Estimates for ideal, clean interfaces

formula, functional, remark, W_sep [J m⁻²]
R-3m PtCoO2(0001) on I4/mmm Gd2BiO2(101), ML-r2SCAN+rVV10, -, 3.8
FeB-type ZrGe(001) on a tetragonal InGaSb2(100) [zincblende (110)] substrate, ML-r2SCAN+rVV10, this method failed a lab check: work of separation, 1.2